Within ML-r2SCAN, Ba6Zn3As8Se2S18 [P21] is found to have a predicted bandgap energy of 1.79 eV.
The (10-11) surface of MnSb [P63/mmc] was studied in ML-r2SCAN, where its E_surf equals 0.82 J m⁻².
CoPtSn2 [P4mm] was studied in ML-r2SCAN, where its B0 equals 120 GPa.
Within ML-HSE06+SOC, AlAs0.3125Sb0.6875/In0.0625Al0.9375As on In0.875Al0.125As(110) (remark: this method failed a lab check) is found to have a band offset VBM(AlAs0.3125Sb0.6875) − VBM(In0.0625Al0.9375As) of 0.37 eV.